Estimates for ideal, clean interfaces

formula & theory & remark & result \\
\hline
cubic PbS (100) on top of cubic CdSe (110) & surrogate r²SCAN+rVV10 & - & interface separation energy 0.5 J/m² \\
rhombohedral NaRhO2 (10-14) on top of tetragonal KInTe2 (211) & surrogate r²SCAN+rVV10 & - & interface separation energy 0.9 J/m² \\
fluorite-type NiSi2 (110) on top of orthorhombic YGe3 (010) & surrogate r²SCAN+rVV10 & - & interface separation energy 2.4 J/m² \\
TiAl(101) on Ti-ended Ti2SC(0001) (211 MAX structure) & surrogate r²SCAN+rVV10 & this method has passed no lab check, and failed one on pairs that react & work of interfacial separation per unit area 3.9 J/m² \\